Within ML-r2SCAN, Ti$_6$InSn (P$\bar{6}$m2) is found to have a cohesive energy with SOC of 4.40 eV/atom.

Within ML-r2SCAN+rVV10, KBaCl$_3$ (Pnma) is found to have a cohesive energy per atom of 4.09 eV/atom.